Estimated by a model fitted to DFT

[estimated HSE06] diamond cubic Si [Fd-3m], vacancy on the Si site paired with a Mn_i interstitial (remark: shallow levels aren't counted): position of the 0/-1 level above the VBM = 0.89 eV
[ML-predicted HSE06] α-quartz SiO2, substitutional Zn on the Si site and the Te_O substitutional defect side by side: binding energy evaluated at mid-gap = 1.86 eV
[ML-HSE06] zinc-blende ZnTe, nearest-neighbor pair of a Ta atom occupying a Zn site and Ta replacing a Zn atom (remark: shallow levels aren't counted): position of the +2/+1 level above the VBM = 1.29 eV
[ML-estimated HSE06] wurtzite AlN [P63mc], substitutional Ga on the Al site paired with As occupying one N site at nearest-neighbour distance: neutral binding energy = 0.14 eV
[ML-HSE06] 4H-SiC, Mg on Si's site next to Si on C's site: binding energy (Fermi level at mid-gap) = 0.3 eV
[surrogate r2SCAN] GaP [F-43m], +4 state of interstitially diffusing Hf, zinc-blende: migration barrier = 2.39 eV
[ML-predicted HSE06] β-Si3N4, nearest-neighbour pair of the Ti-on-Si substitution and Y substituting for Si: fixed-charge binding energy (q = +1) = 0.43 eV
[estimated HSE06] zinc-blende CdTe, Si at a Cd site paired with Ti at a Cd site: binding energy with pair and constituents neutral = 0.21 eV
[ML-HSE06] Sc2O3 [Ia-3], interstitial Sb atom, q = -1, bixbyite: activation energy for migration = 1.25 eV
[ML-r2SCAN] ZnSe [F-43m], mobile interstitial Ta, q = 0, zinc-blende: activation energy for migration = 1.3 eV
[surrogate HSE06] monoclinic ZrO2, nearest-neighbour pair of S occupying one O site and the P_Zr substitutional defect: energy released by the reaction P_Zr(+1) + S_O(+2) → P_Zr–S_O(+3) = 1.37 eV
[estimated HSE06] monoclinic HfO2, Se_O-Ti_Hf complex: fixed-charge binding energy for Se_O(0) + Ti_Hf(0) → Se_O–Ti_Hf(0) = 0.75 eV